These calculated values have been blurred a little, so none is exact

[approximate HSE] 4H-silicon carbide in P6₃mc, no. 186, pair made of a Mg dopant on a Si site and a native C interstitial (remark: Mg_Si–C_i can rearrange into a lower defect): Eb (energy cost of separating the pair) for (Mg_{Si}-Cᵢ)⁻ from Mg_{Si}²⁻ + Cᵢ⁺ = 1.84 eV
[approximate HSE] wurtzite GaN in P63mc, C on N's site next to Sc on Ga's site: Eb (energy cost of separating the pair) for Fermi energy at mid-gap = -0.65 eV
[approximate HSE] ordered Hf₀.₅Zr₀.₅O₂ in Pc, no. 7, pair made of an Al dopant on a Zr site and a F dopant on an O site, ordered alloy phase (remark: the host may rearrange around Al_Zr(+1)): Eb (energy cost of separating the pair) for Fermi level at the host's own trapped hole's level = 0.05 eV
[approximate HSE] monoclinic HfO2 in P21/c, In on Hf's site next to Ti on Hf's site (remark: the host may rearrange around In_Hf–Ti_Hf(+1); the host may rearrange around In_Hf(+1)): Eb (energy cost of separating the pair) for Fermi level at the host's own trapped hole's level = -0.26 eV
[approximate HSE] IGZO in P2/m, no. 10, pair made of a Hf dopant on an In site and a Zn vacancy defect, ordered alloy phase (remark: the host may rearrange around Hf_In–v_Zn(+2); a lower state of Hf_In–v_Zn(+2) may be missing; the host may rearrange around v_Zn(+1); a lower state of v_Zn(+1) may be missing): Eb (energy cost of separating the pair) for (Hf_{In}-Vac_{Zn})²⁺ from Hf_{In}⁺ + Vac_{Zn}⁺ = -0.85 eV
[approximate HSE] germanium, pair made of a Si substitutional and a H interstitial defect: Eb (energy cost of separating the pair) for neutral pair from neutral constituents = 0.14 eV
[approximate HSE] zinc oxide, pair made of an Al dopant on a Zn site and an Al dopant on a Zn site: Eb (energy cost of separating the pair) for Fermi energy at the valence band edge = -0.97 eV
[approximate HSE] θ-aluminum oxide, pair made of an Al vacancy defect and a H interstitial defect: Eb (energy cost of separating the pair) for (Vac_{Al}-Hᵢ)⁺ from Vac_{Al}⁰ + Hᵢ⁺ = 0.96 eV